Estimated by a model fitted to DFT

Q: What does ML-estimated r2SCAN+rVV10 give for I4/mmm TaNi2(001) on I41/amd BaCu2O2(001) (remark: this method failed a lab check: work of separation)?
A: The work of interfacial separation is 2.03 J/m².

Q: What does ML-estimated r2SCAN+rVV10 give for CuPd(110) on InTaO4(−111) (wolframite structure) (remark: this method failed a lab check: a work of adhesion's change between two substrates)?
A: The work of separation (WoS) is 1.25 J/m².